crystal	symmetry	case	theory	remark	result
melt-quenched amorphous Si0.63Al0.21Y0.16O1.81	-	-	ML-r2SCAN	a learned potential made the glass	energy of formation (E_form) -3.09 eV/atom
Ir-Sn compound Ir2Sn3	P-3m1	(10-10) surface	ML-r2SCAN	-	vacuum work function 4.44 eV
manganese boride MnB4	P21/c	(10-1) surface	ML-r2SCAN	-	specific surface energy 2.64 J/m^2
P4/nmm HfSiS(001) on Fd-3m Si(110), fit 2	-	-	ML-r2SCAN+rVV10	this method failed a lab check	work of separation 0.62 J/m^2
neodymium telluride Nd7Te	R-3m	(01-15) surface	ML-r2SCAN+rVV10	-	vacuum work function 3.11 eV
β-Al0.25In0.25Ga1.5O3/β-(Al0.375Ga0.625)2O3 heterostructure, (−201) orientation, at the in-plane lattice constant of β-Al0.25In0.25Ga1.5O3	-	-	an ML model of a dielectric-dependent hybrid+SOC	this method failed a lab check	conduction band step from the first layer to the second layer 0.41 eV
RbAc2Tl2GeS7	C2	-	ML-r2SCAN+rVV10	-	mh* 1.72 m_0
BL BaNiCl4	-	-	ML-r2SCAN+rVV10	this method failed a lab check	work of separation 0.249 J/m^2